1. BaSnRuO5 (space group F-43m), (211) surface: ML-r2SCAN ionisation energy 4.37 eV
2. Ti4CN3 (space group No. 12), (1 0 1) slab: ML-r2SCAN surface energy γ 1.60 J/m^2